Learned estimates of DFT results for real and hypothetical materials (not calculations).

According to ML-r2SCAN+rVV10, a ZrN(100) contact to 1L MoSe₂ has a work of separation without relaxation of 1.13 J/m².